K0.5Na0.5SbO3/BaHf0.75Ge0.25O3 heterostructure on a (001) KTaO3 substrate by an ML model of a dielectric-dependent hybrid + spin-orbit coupling (remark: this method failed a lab check) → CBO (second layer relative to the first layer) 3.95 eV
β-Al0.75In0.5Ga0.75O3/β-AlIn0.5Ga0.5O3 on β-Ga2O3(010) by an ML model of a dielectric-dependent hybrid + spin-orbit coupling (remark: this method failed a lab check) → CBO (second layer relative to the first layer) 0.08 eV